Rough figures, taken from calculations and perturbed at random

HfZrO4 (Pc), F_O substitutional defect immediately neighbouring a vacancy on the O sublattice, an ordered alloy by approximate HSE06 → binding energy of the +1 complex -0.03 eV
monoclinic HfO2, In on Hf's site next to La on Hf's site by approximate HSE06 (remark: the host may rearrange around In_Hf–La_Hf(+1); a lower state of In_Hf–La_Hf(+1) may be missing; the host may rearrange around In_Hf(+1)) → complex binding energy for total charge +1 1.18 eV
ZrSiO4 (I41/amd), nearest-neighbor pair of phosphorus substituting for silicon and lanthanum on the zirconium site by approximate HSE06 (remark: some electrons of P_Si(-3) may be the host's own) → binding energy (positive if they attract) (Fermi level at the host's own trapped electron's level) -0.39 eV
β-Ga2O3, nearest-neighbour pair of Al on the Ga sublattice and one Al atom in place of a host Ga atom by approximate HSE06 → binding energy of the 0 complex 0.31 eV
diamond-cubic Ge (Fd-3m), As on Ge's site next to Si on Ge's site by approximate HSE06 → binding energy (positive if they attract) (between neutral defects) 0.53 eV
α-GaN, C_Ga-Ge_Ga complex by approximate HSE06 → pair binding energy for a Fermi level at the conduction band's bottom 0.29 eV
diamond cubic Si, Au_Si-O_i complex by approximate HSE06 → binding energy in the neutral charge state 0.56 eV
wurtzite AlN, 1NN complex of the Be_Al substitutional defect with one Be atom in place of a host Al atom by approximate HSE06 → binding energy evaluated at the conduction band's bottom -0.95 eV
β-Si3N4, complex of Ge substituting for Si and a V_N vacancy by approximate HSE06 → binding energy of the neutral pair 1.37 eV
rock-salt MgO, V_Mg vacancy beside a B_Mg substitution by approximate HSE06 → binding energy (positive if they attract) (B_Mg(+1) + v_Mg(+1) → B_Mg–v_Mg(+2)) 0.71 eV
α-Al2O3, H interstitial and a single Hf atom replacing Al on neighbouring sites by approximate HSE06 → binding energy associated with Hf_Al(+1) + H_i(-1) → Hf_Al–H_i(0) 2.26 eV
orthorhombic Si2N2O, nearest-neighbor pair of substitutional phosphorus on the silicon sublattice and carbon at a nitrogen site by approximate HSE06 → energy lowering upon pairing, C_N(-1) + P_Si(+1) → C_N–P_Si(0) 1.61 eV
anatase TiO2, Nb_Ti-Y_Ti complex by approximate HSE06 → binding energy for Nb_Ti(+1) + Y_Ti(0) → Nb_Ti–Y_Ti(+1) -0.39 eV
alpha-quartz GeO2 (P3121), V_Ge defect in the first coordination shell of a single P atom replacing Ge by approximate HSE06 (remark: the host may rearrange around P_Ge–v_Ge(+1); P_Ge–v_Ge can rearrange into a lower defect; v_Ge can rearrange into a lower defect) → Fermi-level-dependent binding energy at the host's own trapped hole's level 1.11 eV
zinc-blende GaAs, single Si atom replacing As paired with Mg on the Ga sublattice at nearest-neighbour distance by approximate HSE06 → binding energy (positive if they attract) (Mg_Ga(-1) + Si_As(-1) → Mg_Ga–Si_As(-2)) -0.35 eV
2H-WSe2 (P63/mmc), nearest-neighbour configuration of Ta at a site normally held by W and a vacancy on the W sublattice by approximate HSE06 → binding energy for all-neutral constituents 1.01 eV
wurtzite ZnO, complex of Mg in place of one Zn atom and Si substituting for Zn by approximate HSE06 → binding energy (positive if they attract) (Fermi level at the conduction band's bottom) 0.17 eV
quartz (SiO2) (P3221), substitutional Mg on the Si sublattice next to a Cu interstitial by approximate HSE06 (remark: Mg_Si–Cu_i(+1) can rearrange into a lower defect; Mg_Si–Cu_i can rearrange into a lower defect; the host may rearrange around Mg_Si(0)) → charge-conserving binding energy for Mg_Si(0) + Cu_i(+1) → Mg_Si–Cu_i(+1) 2.98 eV
hafnon (HfSiO4), substitutional Al on the Si sublattice paired with P in place of one Si atom by approximate HSE06 (remark: Al_Si–P_Si(-4) has rearranged away from the named sites; some electrons of Al_Si–P_Si(-4) may be the host's own; some electrons of P_Si(-3) may be the host's own) → binding energy (positive if they attract) (Al_Si(-1) + P_Si(-3) → Al_Si–P_Si(-4)) -0.9 eV
CuAu-I ordered InGaAs2 (P-4m2), Te_As-V_In pair, an ordered alloy by approximate HSE06 (remark: v_In can rearrange into a lower defect) → binding energy with pair and constituents neutral 1.71 eV
bixbyite In2O3 (Ia-3), complex of a single Ti atom replacing In and the O interstitial at nearest-neighbour separation by approximate HSE06 → neutral-state association energy 0.47 eV
zinc-blende CdTe, nearest-neighbor pair of a H atom at an interstitial site and In replacing a Cd atom by approximate HSE06 → neutral-state association energy 1.08 eV
monoclinic ZrO2, V_O-V_O complex by approximate HSE06 → binding energy (positive if they attract) (v_O(0) + v_O(+1) → v_O–v_O(+1)) -0.34 eV
cassiterite (SnO2), vacancy on the tin site beside a vacancy on the oxygen site by approximate HSE06 (remark: v_O–v_Sn(+2) can rearrange into a lower defect; the host may rearrange around v_O–v_Sn(+2); a lower state of v_O–v_Sn(+2) may be missing; v_O–v_Sn can rearrange into a lower defect; v_Sn(0) can rearrange into a lower defect; the host may rearrange around v_Sn(0); v_Sn can rearrange into a lower defect) → defect-pair binding energy for v_O(+2) + v_Sn(0) → v_O–v_Sn(+2) 2.25 eV